Predictions of a model fitted to DFT (not calculations).

amorphous Zn81Sn19 oxide; ML-r2SCAN+rVV10 (remark: a learned potential made the glass); material density: 5.89 g/cc
melt-quenched amorphous Si0.54Al0.46Ox; ML-r2SCAN+rVV10 (remark: a learned potential made the glass); material density: 2.52 g/cc